Surrogate-model predictions

compound  symmetry  case  functional  remark  result
sapphire (aluminium oxide)  -  pair made of substitutional gallium on the oxygen site and substitutional niobium on the aluminum site  ML-DFT-HSE06  shallow levels aren't counted  (2+/3+) defect level below the bottom of the conduction band 5.66 eV
ZnS (zinc(II) sulfide)  F-43m, #216  Ga_i migration, zinc-blende, q = +3  ML-DFT-r2SCAN  -  migration barrier 1.34 eV
ferroelectric orthorhombic hafnium dioxide  -  pair made of nickel at an interstitial site and vanadium at an interstitial site  ML-predicted DFT-HSE06  -  E_bind (isolated defects minus complex) for Fermi level in the middle of the gap 0.03 eV
ZrO2 (zirconium oxide)  P21/c, #14  vacancy-assisted diffusion of substitutional tellurium on oxygen sites, monoclinic, q = 0  surrogate DFT-r2SCAN  -  migration barrier 2.98 eV
4H-silicon carbide  -  pair made of substitutional magnesium on the silicon site and sodium at an interstitial site  ML-estimated DFT-HSE06  -  E_bind (isolated defects minus complex) for (Mg_Si–Na_i)• formed from Mg_Si× + Na_i• 0.52 eV
alpha-quartz silicon dioxide  -  pair made of substitutional calcium on the silicon site and substitutional tin on the silicon site  ML-estimated DFT-HSE06  shallow levels aren't counted  (-/0) defect level below the bottom of the conduction band 4.94 eV
diamond-cubic germanium  Fd-3m, #227  pair made of substitutional carbon and iron at an interstitial site  ML-DFT-HSE06  -  E_bind (isolated defects minus complex) for (C_Ge–Fe_i)• formed from C_Ge× + Fe_i• 0.1 eV
zinc-blende CdTe  F-43m  C on Te's site next to Cl on Te's site  ML-predicted DFT-HSE06  -  E_bind (isolated defects minus complex) for (C_Te–Cl_Te)′ formed from C_Te′′ + Cl_Te• 0.59 eV